Estimates for ideal, clean interfaces

Compound  Theory  Remark  Work of separation W_sep [J m-2]
film of Mg(0001) on CaF₂(110)  ML-predicted r2SCAN+rVV10  this method failed a lab check: a work of adhesion's change between two substrates  0.46
cubic GaSb(110) deposited on tetragonal CuGaS₂(110)  ML-predicted r2SCAN+rVV10  -  0.53
cubic Ir₂P(100) deposited on orthorhombic Bi₂GeO₅(100)  ML-predicted r2SCAN+rVV10  this method failed a lab check: work of separation  2.02
hexagonal Ru(0001) deposited on tetragonal Ag₂BaGeS₄(001)  ML-predicted r2SCAN+rVV10  this method failed a lab check: work of separation  1.99
cubic Sc₃InN(110) deposited on cubic CdTe(110)  ML-predicted r2SCAN+rVV10  this method failed a lab check: work of separation  1.83
Pbcn CaNb2O6(010) on R-3c LaAlO3(10-14)  ML-predicted r2SCAN+rVV10  -  1.64
film of Pb(001) on Ta₂C(011̄2)  ML-predicted r2SCAN+rVV10  this method has passed no lab check, and failed one on pairs that react  2.2
monoclinic Ti₈Se₃(001) deposited on tetragonal Ga₂Te₅(121)  ML-predicted r2SCAN+rVV10  this method failed a lab check: work of separation  2.19